Output of a DFT surrogate for real and hypothetical materials (not first-principles results).

Within ML-DFT (r2SCAN), orthorhombic CsK2BO3 in Pmmn, #59 is found to have a me* of 0.49 m_0.
triclinic RhTcF6 in P-1, #2 was studied in ML-DFT (r2SCAN), where its me* equals 3.6 m_0.
trigonal K3BiNb2O8 in P-3m1, #164 was studied in ML-DFT (r2SCAN), where its me* equals 1.73 m_0.
monoclinic TlAgZn14S16 in Cm, #8 was studied in ML-r²SCAN+rVV10, where its me* equals 0.233 m_0.
K3Te2 in I213 was studied in ML-r²SCAN+rVV10, where its me* equals 0.65 m_0.
Within ML-r²SCAN+U, trigonal Ba3In2Cu3GeO11 in P-3m1, #164 is found to have a me* of 1.83 m_0.
Within ML-r²SCAN+U, monoclinic Mn3Rh3Te2O16 in Cc, #9 is found to have a me* of 3.7 m_0.
Within ML-r²SCAN+rVV10, monoclinic HfI3Br in C2/m, #12 is found to have a me* of 1.68 m_0.